# Approximate values from a learned model for materials that may not exist (not simulated directly)

When the interface of β-Ga₂O₃ with β-AlₓIn₁₋ₓGaO₃ (x = 0.5) on β-AlGaO₃(010) is calculated with an ML model of a dielectric-dependent hybrid + SOC (remark: this method failed a lab check), the valence band offset ΔEv (positive if lower in β-Al₀.₅In₀.₅GaO₃) is -0.3 eV. When the interface of β-(AlₓIn₁₋ₓ)₂O₃ (x = 0.75) with β-(AlₓGa₁₋ₓ)₂O₃ (x = 0.375) on β-Al₁.₂₅In₀.₂₅Ga₀.₅O₃(010) is calculated with an ML model of a dielectric-dependent hybrid + SOC (remark: this method failed a lab check), the valence band offset ΔEv (positive if lower in β-Al₀.₇₅Ga₁.₂₅O₃) is -0.3 eV. When the interface of BaHfₓTi₁₋ₓO₃ (x = 0.5) with lead metastannate on SrZrO₃(001) is calculated with an ML model of a dielectric-dependent hybrid + SOC (remark: this method failed a lab check), the valence band offset ΔEv (positive if lower in PbSnO₃) is -0.5 eV. We ran an ML model of a dielectric-dependent hybrid + SOC on the interface of KₓAg₁₋ₓTaO₃ (x = 0.5) with Ba₀.₅Sr₀.₅Zr₀.₇₅Sn₀.₂₅O₃ on K₀.₅Ag₀.₅TaO₃(001) (remark: this method failed a lab check) and found that its valence band offset ΔEv (positive if lower in Ba₀.₅Sr₀.₅Zr₀.₇₅Sn₀.₂₅O₃) is 0.6 eV. When the interface of β-Al₀.₅In₀.₂₅Ga₁.₂₅O₃ with β-Al₁.₂₅In₀.₅Ga₀.₂₅O₃ on β-Al₀.₅Ga₁.₅O₃(001) is calculated with an ML model of a dielectric-dependent hybrid + SOC (remark: this method failed a lab check), the valence band offset ΔEv (positive if lower in β-Al₁.₂₅In₀.₅Ga₀.₂₅O₃) is 0.1 eV. We ran an ML model of a dielectric-dependent hybrid + SOC on β-Al0.75Ga1.25O3/β-AlGaO3 on β-Al1.25Ga0.75O3(010) (remark: this method failed a lab check) and found that its valence band offset ΔEv (positive if lower in β-AlGaO₃) is 0.0 eV. We ran an ML model of a dielectric-dependent hybrid + SOC on the interface of Ba₀.₅Pb₀.₅Hf₀.₂₅Ge₀.₇₅O₃ with lanthanum lutetium oxide on LaInO₃(001) (remark: this method failed a lab check) and found that its valence band offset ΔEv (positive if lower in LaLuO₃) is 0.0 eV. We ran an ML model of a dielectric-dependent hybrid + SOC on the interface of LaₓBi₁₋ₓScO₃ (x = 0.5) with LaAlₓIn₁₋ₓO₃ (x = 0.5) on SrTiO₃(001) (remark: this method failed a lab check) and found that its valence band offset ΔEv (positive if lower in LaAl₀.₅In₀.₅O₃) is 1.1 eV. We ran an ML model of a dielectric-dependent hybrid + SOC on the interface of β-AlGaO₃ with β-(InₓGa₁₋ₓ)₂O₃ (x = 0.125) on β-Al₀.₇₅Ga₁.₂₅O₃(010) (remark: this method failed a lab check) and found that its valence band offset ΔEv (positive if lower in β-In₀.₂₅Ga₁.₇₅O₃) is 0.0 eV. When BaTiO3/PbSnO3 on SrSnO3(001) is calculated with an ML model of a dielectric-dependent hybrid + SOC (remark: this method failed a lab check), the valence band offset ΔEv (positive if lower in PbSnO₃) is -0.3 eV. When the interface of barium titanate with lanthanum aluminate on PbTiO₃(001) is calculated with an ML model of a dielectric-dependent hybrid + SOC (remark: this method failed a lab check), the valence band offset ΔEv (positive if lower in LaAlO₃) is 0.2 eV. We ran an ML model of a dielectric-dependent hybrid + SOC on CaHfO3/Ca0.5Pb0.5HfO3 on PbSnO3(001) (remark: this method failed a lab check) and found that its valence band offset ΔEv (positive if lower in Ca₀.₅Pb₀.₅HfO₃) is -1.4 eV. When the interface of β-Al₁.₅In₀.₂₅Ga₀.₂₅O₃ with β-AlₓIn₁₋ₓGaO₃ (x = 0.75) on β-Al₀.₅Ga₁.₅O₃(001) is calculated with an ML model of a dielectric-dependent hybrid + SOC (remark: this method failed a lab check), the valence band offset ΔEv (positive if lower in β-Al₀.₇₅In₀.₂₅GaO₃) is -0.3 eV. We ran an ML model of a dielectric-dependent hybrid + SOC on β-In2O3/β-Al1.25Ga0.75O3 on β-Al1.5Ga0.5O3(010) (remark: this method failed a lab check) and found that its valence band offset ΔEv (positive if lower in β-Al₁.₂₅Ga₀.₇₅O₃) is 0.3 eV. When the interface of β-(AlₓGa₁₋ₓ)₂O₃ (x = 0.375) with β-Al₀.₅In₀.₂₅Ga₁.₂₅O₃ on β-Al₁.₂₅In₀.₅Ga₀.₂₅O₃(2̄01) is calculated with an ML model of a dielectric-dependent hybrid + SOC (remark: this method failed a lab check), the valence band offset ΔEv (positive if lower in β-Al₀.₅In₀.₂₅Ga₁.₂₅O₃) is -0.2 eV. We ran an ML model of a dielectric-dependent hybrid + SOC on the interface of potassium tantalate with KTaₓSb₁₋ₓO₃ (x = 0.5) on KNbO₃(001) (remark: this method failed a lab check) and found that its valence band offset ΔEv (positive if lower in KTa₀.₅Sb₀.₅O₃) is 0.3 eV.